# Values estimated by a neural network for materials that may not exist (not calculations)

- Ba2Cu3Zn (Fmmm): ML-r²SCAN plasma frequency 4.01 eV
- Ca (111) on top of B-type pentoxide-structured Ta2O5 (111): ML-r²SCAN+rVV10 with HSE06 band edges electron barrier 0.43 eV
- amorphous Si-Mg-La-O-N (cation ratio Si:Mg:La = 50:32:18, N/(N+O) = 0.5): ML-r²SCAN+rVV10 (remark: a learned potential made the glass) formation energy -2.18 eV/atom
- junction between AlSb and In0.125Ga0.875As0.4375P0.5625 (substrate: GaSb(001)): ML-HSE06 + SOC (remark: this method failed a lab check) hole barrier from the first layer into the second -0.02 eV